Machine-learning estimates for materials that may not exist (not first-principles results).

| Crystal | Theory | Remark | Density [g/cm³] |
|---|---|---|---|
| 42HfO2–36MgO–22ZrO2 glass (mol%) | ML-r2SCAN+rVV10 | a learned potential made the glass | 6.79 |
| 53.8Ta2O5–30.8TiO2–15.4SiO2 glass (mol%) | ML-r2SCAN+rVV10 | a learned potential made the glass | 6.43 |
| Si0.94La0.06O1.507N0.309 glass | ML-r2SCAN+rVV10 | a learned potential made the glass | 2.68 |
| 92.8HfO2–3.1Al2O3–4.1SiO2 glass (mol%) | ML-r2SCAN+rVV10 | a learned potential made the glass | 8.95 |
| 63BaO–31HfO2–6SiO2 glass (mol%) | ML-r2SCAN+rVV10 | a learned potential made the glass | 6.27 |
| 42.1HfO2–30.5ZrO2–22.1TiO2–5.3Lu2O3 glass (mol%) | ML-r2SCAN+rVV10 | a learned potential made the glass | 7.22 |
| 94Nb2O5–6Na2O glass (mol%) | ML-r2SCAN+rVV10 | a learned potential made the glass | 4.13 |
| Ni54N23Ta23 glass | ML-DFT (r2SCAN) | a learned potential made the glass | 11.01 |
| amorphous Zr82Hf18 oxide | ML-r2SCAN+rVV10 | a learned potential made the glass | 6.25 |
| 34.6Al2O3–52.9TiO2–12.5Y2O3 glass (mol%) | ML-r2SCAN+rVV10 | a learned potential made the glass | 3.88 |
| 63.9Bi2O3–36.1TiO2 glass (mol%) | ML-r2SCAN+rVV10 | a learned potential made the glass | 7.80 |
| Si0.72Al0.28O0.726N0.756 glass | ML-r2SCAN+rVV10 | a learned potential made the glass | 2.88 |